* Sb–Se glass (27 at.% Sb and 73 at.% Se): ML-r2SCAN+D3 (remark: a learned potential made the glass) formation energy E_f -0.1 eV per atom
* SiAlScON glass (24.2 at.% Si, 11.3 at.% Al, 3.5 at.% Sc, 42.1 at.% O and 18.9 at.% N): ML-r²SCAN (remark: a learned potential made the glass) formation energy E_f -2.4 eV per atom
* Si–Se–S glass (29 at.% Si, 53 at.% Se and 18 at.% S): ML-r2SCAN+D3 (remark: a learned potential made the glass) formation energy E_f -0.4 eV per atom
* silicon tantalum scandium oxide glass (Ta/(Si+Ta+Sc) = 0.33, Sc/(Si+Ta+Sc) = 0.28): ML-r²SCAN (remark: a learned potential made the glass) formation energy E_f -3.1 eV per atom
* Ge–Si–Te–Se glass (29 at.% Ge, 11 at.% Si, 40 at.% Te and 20 at.% Se): ML-r2SCAN+D3 (remark: a learned potential made the glass) formation energy E_f 0.0 eV per atom
* SiScTiTaON glass (30.8 at.% Si, 3.4 at.% Sc, 1.9 at.% Ti, 1.5 at.% Ta, 39.4 at.% O and 23.1 at.% N): ML-r²SCAN (remark: a learned potential made the glass) formation energy E_f -2.2 eV per atom
* amorphous Si93Mg7 oxide: ML-r²SCAN (remark: a learned potential made the glass) formation energy E_f -2.9 eV per atom
* amorphous Al55Si28La17 oxide: ML-r²SCAN (remark: a learned potential made the glass) formation energy E_f -3.2 eV per atom
* silicon titanium oxide glass (Si0.59Ti0.41O2): ML-r²SCAN (remark: a learned potential made the glass) formation energy E_f -2.9 eV per atom
* LaSiTaON glass (18.5 at.% La, 12.8 at.% Si, 6.4 at.% Ta, 47.9 at.% O and 14.3 at.% N): ML-r²SCAN (remark: a learned potential made the glass) formation energy E_f -2.9 eV per atom
* silicon aluminum yttrium oxide glass (Al/(Si+Al+Y) = 0.3, Y/(Si+Al+Y) = 0.18): ML-r²SCAN (remark: a learned potential made the glass) formation energy E_f -3.1 eV per atom
* amorphous Sb88Zn10Ta2 oxide: ML-r²SCAN (remark: a learned potential made the glass) formation energy E_f -1.8 eV per atom
* amorphous Ga15Si15Te60Sb10: ML-r2SCAN+D3 (remark: a learned potential made the glass) formation energy E_f -0.1 eV per atom
* Ge–Te–Se glass (20 at.% Ge, 58 at.% Te and 22 at.% Se): ML-r2SCAN+D3 (remark: a learned potential made the glass) formation energy E_f 0.0 eV per atom
* Ge–Si–Sb–Te–S glass (27 at.% Ge, 13 at.% Si, 7 at.% Sb, 11 at.% Te and 42 at.% S): ML-r2SCAN+D3 (remark: a learned potential made the glass) formation energy E_f -0.3 eV per atom
* Si–As–Sb–Te glass (51 at.% Si, 9 at.% As, 16 at.% Sb and 24 at.% Te): ML-r2SCAN+D3 (remark: a learned potential made the glass) formation energy E_f 0.0 eV per atom
* amorphous Si73La21Sc6 oxynitride with 11% N: ML-r²SCAN (remark: a learned potential made the glass) formation energy E_f -2.9 eV per atom
* Ga–Ge–Si–Se–S glass (12 at.% Ga, 18 at.% Ge, 16 at.% Si, 10 at.% Se and 44 at.% S): ML-r2SCAN+D3 (remark: a learned potential made the glass) formation energy E_f -0.4 eV per atom
* amorphous Y35Si33Sr20Ti12 oxide: ML-r²SCAN (remark: a learned potential made the glass) formation energy E_f -3.4 eV per atom
* amorphous Ag88Sc6Al6 oxynitride with 14% N: ML-r²SCAN (remark: a learned potential made the glass) formation energy E_f -1.3 eV per atom
* SiAlON glass (33.4 at.% Si, 3.7 at.% Al, 44 at.% O and 18.9 at.% N): ML-r²SCAN (remark: a learned potential made the glass) formation energy E_f -2.3 eV per atom
* amorphous As14In11Se75: ML-r2SCAN+D3 (remark: a learned potential made the glass) formation energy E_f -0.1 eV per atom
* As–Sb–Te–Se glass (15 at.% As, 11 at.% Sb, 59 at.% Te and 15 at.% Se): ML-r2SCAN+D3 (remark: a learned potential made the glass) formation energy E_f 0.1 eV per atom
* magnesium aluminum silicon titanium oxide glass (Al/(Mg+Al+Si+Ti) = 0.31, Si/(Mg+Al+Si+Ti) = 0.28, Ti/(Mg+Al+Si+Ti) = 0.05): ML-r²SCAN (remark: a learned potential made the glass) formation energy E_f -3.0 eV per atom
* Si–As–Te–S glass (9 at.% Si, 11 at.% As, 61 at.% Te and 19 at.% S): ML-r2SCAN+D3 (remark: a learned potential made the glass) formation energy E_f 0.0 eV per atom
* amorphous Mg59Si19Ta12Sc10 oxide: ML-r²SCAN (remark: a learned potential made the glass) formation energy E_f -3.0 eV per atom
* AlSiON glass (27.2 at.% Al, 12.8 at.% Si, 46.7 at.% O and 13.2 at.% N): ML-r²SCAN (remark: a learned potential made the glass) formation energy E_f -2.6 eV per atom
* amorphous Sb8Se8S84: ML-r2SCAN+D3 (remark: a learned potential made the glass) formation energy E_f 0.0 eV per atom
* amorphous Si57Mg27La16 oxide: ML-r²SCAN (remark: a learned potential made the glass) formation energy E_f -3.1 eV per atom
* aluminum lanthanum magnesium tantalum oxide glass (La/(Al+La+Mg+Ta) = 0.11, Mg/(Al+La+Mg+Ta) = 0.07, Ta/(Al+La+Mg+Ta) = 0.04): ML-r²SCAN (remark: a learned potential made the glass) formation energy E_f -3.2 eV per atom
* amorphous Si65Al29Y6 oxynitride with 31% N: ML-r²SCAN (remark: a learned potential made the glass) formation energy E_f -2.4 eV per atom
* aluminum silicon yttrium oxide glass (Si/(Al+Si+Y) = 0.35, Y/(Al+Si+Y) = 0.25): ML-r²SCAN (remark: a learned potential made the glass) formation energy E_f -3.2 eV per atom